Neural-network predictions for known or invented materials

Compound & Symmetry & Functional & Remark & Result \\
\hline
amorphous SiO2/HfO2 with an oxide layer of 75% Ta and 25% W & - & ML-DFT-r2SCAN & a learned potential made the glass; this method failed a lab check; the HfO2 is largely crystalline & threshold shift -0.226 V \\
cubic Li2Se(110)/rhombohedral MgPSe3(0001) heterojunction & - & ML-r2SCAN+rVV10 with HSE06 band edges & - & valence offset (film less substrate) 1.04 eV \\
Cs2GeOS2 & P42/nmc & ML-DFT-r2SCAN & - & formation energy -1.38 eV/atom \\
Pt3In on ZrO2 & - & ML-DFT-r2SCAN & a learned potential made the glass; this method failed a lab check & effective work function 4.72 eV \\
K6Zr2O7 & P2_1/c, monoclinic & ML-r2SCAN+rVV10 & - & bulk modulus 43.1 GPa \\
KNa3Mg4H12 & Im-3, cubic & ML-DFT-r2SCAN & without LO-TO splitting & highest zone-center phonon frequency 1406 cm-1 \\
Zr2FePd & P4/mmm & ML-DFT-r2SCAN & - & phonon-limited resistivity at 300 K 25.0 μΩ cm \\
spinel FeCr2O4(100) surface & - & ML-RPBE & - & adsorption energy of OH by RPBE -0.76 eV \\